* amorphous aluminum silicon oxynitride (Si/(Al+Si) = 0.46, N/(N+O) = 0.35): an ML model of a learned potential mass per unit volume 2.82 g/cm³
* amorphous Te0.57Ti0.43Ox: an ML model of a learned potential mass per unit volume 4.48 g/cm³
* amorphous S0.7Si0.19Ga0.07Se0.04: an ML model of a learned potential mass per unit volume 2.02 g/cm³
* amorphous lanthanum silicon oxynitride (Si/(La+Si) = 0.42, N/(N+O) = 0.32): an ML model of a learned potential mass per unit volume 5.13 g/cm³
* amorphous S0.74Ge0.26: an ML model of a learned potential mass per unit volume 2.27 g/cm³
* amorphous Se0.48Ge0.47Sb0.05: an ML model of a learned potential mass per unit volume 4.73 g/cm³
* amorphous silicon aluminum oxynitride (Al/(Si+Al) = 0.42, N/(N+O) = 0.17): an ML model of a learned potential mass per unit volume 2.62 g/cm³
* amorphous Se0.55S0.45: an ML model of a learned potential mass per unit volume 3.19 g/cm³
* amorphous As0.49Se0.32S0.13Ge0.06: an ML model of a learned potential mass per unit volume 4.02 g/cm³
* amorphous Se0.56Sb0.26Te0.18: an ML model of a learned potential mass per unit volume 5.26 g/cm³
* amorphous Se0.69Ge0.25As0.06: an ML model of a learned potential mass per unit volume 3.92 g/cm³
* amorphous Si0.54Ta0.34Al0.12O2.11: an ML model of a learned potential mass per unit volume 3.85 g/cm³
* amorphous As45Sb11Se36S8: an ML model of a learned potential mass per unit volume 4.39 g/cm³
* amorphous Mg0.53Al0.25Si0.22O1.34: an ML model of a learned potential mass per unit volume 2.79 g/cm³
* amorphous Se0.61Ge0.3As0.09: an ML model of a learned potential mass per unit volume 4.15 g/cm³
* amorphous S3Si3Se94: an ML model of a learned potential mass per unit volume 3.91 g/cm³
* amorphous Sb35Ge10S55: an ML model of a learned potential mass per unit volume 3.91 g/cm³
* amorphous Se0.64Si0.18Ge0.09Te0.09: an ML model of a learned potential mass per unit volume 3.60 g/cm³
* amorphous silicon lanthanum oxynitride (La/(Si+La) = 0.04, N/(N+O) = 0.09): an ML model of a learned potential mass per unit volume 2.47 g/cm³
* amorphous S0.57As0.17Ge0.13Si0.13: an ML model of a learned potential mass per unit volume 2.50 g/cm³
* amorphous Al0.69Ta0.16Si0.11Ti0.04O1.73: an ML model of a learned potential mass per unit volume 3.86 g/cm³
* amorphous Al0.71Mg0.13La0.11Si0.05O1.46: an ML model of a learned potential mass per unit volume 3.40 g/cm³
* amorphous As29Al8Ge37Te26: an ML model of a learned potential mass per unit volume 5.00 g/cm³
* amorphous Ge–As–Te–S (17 at.% Ge, 19 at.% As, 15 at.% Te and 49 at.% S): an ML model of a learned potential mass per unit volume 3.39 g/cm³